Cs3Al2AcS6 (C2/m) was studied in ML-r²SCAN+rVV10, where its effective mass of holes equals 2.40 m₀.
Within ML-r2SCAN, Ge1 Na2 S4 Sn1 (No. 121) is found to have an effective mass of holes of 0.99 m₀.
Cl24 Er1 Pb4 Sb3 Tl4 (No. 32) was studied in ML-r²SCAN+U+rVV10, where its effective mass of holes equals 2.74 m₀.
Ba4 Pb1 Sb2 Se11 (No. 36) was studied in ML-r²SCAN+rVV10, where its effective mass of holes equals 1.39 m₀.
Within ML-r2SCAN, KH$_4$B$_5$C$_2$O$_8$ (No. 28) is found to have an effective mass of holes of 3.8 m₀.
Within ML-r2SCAN, Cr2 Cu2 S6 Sn1 (No. 12) is found to have an effective mass of holes of 1.24 m₀.
Within ML-r²SCAN+U, Cu2 F8 Mn1 (No. 150) is found to have an effective mass of holes of 7.2 m₀.
Within ML-r2SCAN, Ag1 Ge1 O5 Pa1 (No. 15) is found to have an effective mass of holes of 5.6 m₀.